Q: What does ML-r2SCAN meta-GGA give for PdCu5 in Pmmn, orthorhombic?
A: The intensity reflection coefficient at 633 nm is 66.6 %.

Q: What does ML-HSE06 hybrid DFT give for Na2ThBr4I2 in P42/mnm, tetragonal?
A: The predicted minimum direct band gap is 4.70 eV.

Q: What does ML-r²SCAN+U give for FeTeF6 in I4/mmm, tetragonal?
A: The MFA critical temperature T_c is 29 K.

Task: estimate the ML-r2SCAN meta-GGA result for Hf3OsCu2 in P-3m1.
Answer: r.m.s. Fermi speed 3.44 ×10⁵ m/s

Q: What does ML-r²SCAN+rVV10 shifted to the HSE06 gap give for Nb4Cu2P2WS24 in C2/c, monoclinic?
A: The birefringence in the long-wavelength limit is 0.214.

Q: What does ML-r2SCAN meta-GGA give for ScVPd4 in Pmmm?
A: The ω_p,min is 2.57 eV.

Q: What does ML-r²SCAN+rVV10 shifted to the HSE06 gap give for Zn3Cs2F8 in C2/m?
A: The Abbe number is 85.

Task: estimate the ML-r2SCAN meta-GGA result for Y2Zn6In in P-3m1, trigonal.
Answer: imaginary part of the interband dielectric function at 3 eV 14.1

Q: What does ML-r2SCAN meta-GGA give for Hf3Mn2As in P4/mmm, tetragonal?
A: The magnon bandwidth is 390 meV.

Q: What does ML-r²SCAN+rVV10 give for Fe3Ge2Se in Pnma, orthorhombic?
A: The total magnetic moment per atom is 0.001 μB/atom.

Task: estimate the ML-r²SCAN+U result for Cu5Co13O24 in Cm, monoclinic.
Answer: energy separation to the next conduction band of the same spin 0.02 eV

Q: What does ML-r²SCAN with HSE06 band edges give for Zn_Se in BeZn3Se4 in I-42m, tetragonal (remark: further charges may be stable)?
A: The E_CBM - E(1+/0) is 1.29 eV.